ML-DFT (r2SCAN) predicts that amorphous SiMgOx (Si:Mg = 64:36) (remark: a learned potential made the glass) has a formation energy per atom (ΔEf) of -2.91 eV atom⁻¹. ML-r²SCAN+D3 predicts that amorphous Ga–Ge–Sb–Se (5 at.% Ga, 12 at.% Ge, 21 at.% Sb and 62 at.% Se) (remark: a learned potential made the glass) has a formation energy per atom (ΔEf) of -0.24 eV atom⁻¹. ML-DFT (r2SCAN) gives amorphous Al38Y34Ta28 oxide (remark: a learned potential made the glass) a formation energy per atom (ΔEf) of -3.30 eV atom⁻¹. ML-r²SCAN+D3 gives amorphous Ga–Ge–S (24 at.% Ga, 10 at.% Ge and 66 at.% S) (remark: a learned potential made the glass) a formation energy per atom (ΔEf) of -0.48 eV atom⁻¹. ML-r²SCAN+D3 predicts that amorphous Ge–Si–Te–Se–S (25 at.% Ge, 5 at.% Si, 33 at.% Te, 4 at.% Se and 33 at.% S) (remark: a learned potential made the glass) has a formation energy per atom (ΔEf) of -0.16 eV atom⁻¹. ML-DFT (r2SCAN) gives amorphous Al63Si37 oxynitride with 27% N (remark: a learned potential made the glass) a formation energy per atom (ΔEf) of -2.47 eV atom⁻¹. ML-r²SCAN+D3 gives amorphous Ga–Ge–Se–S (11 at.% Ga, 12 at.% Ge, 66 at.% Se and 11 at.% S) (remark: a learned potential made the glass) a formation energy per atom (ΔEf) of -0.19 eV atom⁻¹. ML-DFT (r2SCAN) gives amorphous AlTaSiOx (Al:Ta:Si = 39:33:28) (remark: a learned potential made the glass) a formation energy per atom (ΔEf) of -2.99 eV atom⁻¹. ML-DFT (r2SCAN) predicts that amorphous Y40Sc26Al20Si14 oxide (remark: a learned potential made the glass) has a formation energy per atom (ΔEf) of -3.47 eV atom⁻¹. ML-DFT (r2SCAN) predicts that amorphous Si-Al-O-N (cation ratio Si:Al = 60:40, N/(N+O) = 0.28) (remark: a learned potential made the glass) has a formation energy per atom (ΔEf) of -2.39 eV atom⁻¹. ML-r²SCAN+D3 predicts that amorphous Ge–Si–Se–S (26 at.% Ge, 29 at.% Si, 6 at.% Se and 39 at.% S) (remark: a learned potential made the glass) has a formation energy per atom (ΔEf) of -0.25 eV atom⁻¹. ML-DFT (r2SCAN) predicts that amorphous Al-Ta-O-N (cation ratio Al:Ta = 93:7, N/(N+O) = 0.27) (remark: a learned potential made the glass) has a formation energy per atom (ΔEf) of -2.52 eV atom⁻¹. ML-r²SCAN+D3 gives amorphous Ga–Te–Se–S (7 at.% Ga, 58 at.% Te, 28 at.% Se and 7 at.% S) (remark: a learned potential made the glass) a formation energy per atom (ΔEf) of -0.02 eV atom⁻¹. ML-DFT (r2SCAN) gives amorphous SiLaMgAlOx (Si:La:Mg:Al = 54:20:14:12) (remark: a learned potential made the glass) a formation energy per atom (ΔEf) of -3.13 eV atom⁻¹. ML-r²SCAN+D3 predicts that amorphous Ga9As6S85 (remark: a learned potential made the glass) has a formation energy per atom (ΔEf) of -0.07 eV atom⁻¹. ML-DFT (r2SCAN) gives amorphous Sr56Si44 oxynitride with 21% N (remark: a learned potential made the glass) a formation energy per atom (ΔEf) of -2.74 eV atom⁻¹. ML-r²SCAN+D3 predicts that amorphous Ge–Sb–Te (18 at.% Ge, 25 at.% Sb and 57 at.% Te) (remark: a learned potential made the glass) has a formation energy per atom (ΔEf) of 0.02 eV atom⁻¹. ML-r²SCAN+D3 predicts that amorphous Ga–Ge–As–Te (4 at.% Ga, 7 at.% Ge, 46 at.% As and 43 at.% Te) (remark: a learned potential made the glass) has a formation energy per atom (ΔEf) of 0.08 eV atom⁻¹. ML-r²SCAN+D3 predicts that amorphous Ga–As–Te–Se (5 at.% Ga, 6 at.% As, 80 at.% Te and 9 at.% Se) (remark: a learned potential made the glass) has a formation energy per atom (ΔEf) of 0.06 eV atom⁻¹. ML-r²SCAN+D3 gives amorphous Ga–Se–S (34 at.% Ga, 7 at.% Se and 59 at.% S) (remark: a learned potential made the glass) a formation energy per atom (ΔEf) of -0.57 eV atom⁻¹. ML-r²SCAN+D3 gives amorphous Si–Sb–Te (20 at.% Si, 12 at.% Sb and 68 at.% Te) (remark: a learned potential made the glass) a formation energy per atom (ΔEf) of 0.02 eV atom⁻¹. ML-DFT (r2SCAN) gives amorphous Si49Ta38Mg13 oxynitride with 33% N (remark: a learned potential made the glass) a formation energy per atom (ΔEf) of -2.22 eV atom⁻¹. ML-DFT (r2SCAN) gives amorphous AlSiLaOx (Al:Si:La = 49:48:3) (remark: a learned potential made the glass) a formation energy per atom (ΔEf) of -3.03 eV atom⁻¹. ML-DFT (r2SCAN) predicts that amorphous SiAlMgOx (Si:Al:Mg = 39:33:28) (remark: a learned potential made the glass) has a formation energy per atom (ΔEf) of -2.99 eV atom⁻¹.